# Properties predicted by machine learning for real and hypothetical materials

Within ML-r²SCAN, Ac/B site exchange in AcB3O6 (C2/c, monoclinic) (charge: 0) is found to have a site-exchange energy for two neighboring atoms of 5.77 eV.

Pt/In site exchange in Sn3InPt4Ba2 (P-4m2, tetragonal) (charge: 0) was studied in ML-r²SCAN, where its site-exchange energy for two neighboring atoms equals 0.82 eV.